1. cubic GaAs (110)/rhombohedral CdCN<sub>2</sub> (01-12) interface: ML-r2SCAN+rVV10 (remark: this method failed a lab check) work of separation 0.69 J/m²
2. Fm-3m Mg2Sn(111) on Fm-3m Cu(100): ML-r2SCAN+rVV10 (remark: this method failed a lab check) work of separation 1.73 J/m²
3. cubic TiW (110) [bcc (110)]/orthorhombic Fe<sub>3</sub>Al<sub>2</sub>Si<sub>4</sub> (010) interface: ML-r2SCAN+rVV10 (remark: this method failed a lab check) work of separation 4.50 J/m²
4. cubic PrH<sub>2</sub> (111)/tetragonal Zr<sub>3</sub>GeO<sub>8</sub> (001) interface, lattice match 2: ML-r2SCAN+rVV10 (remark: this method failed a lab check) work of separation 1.64 J/m²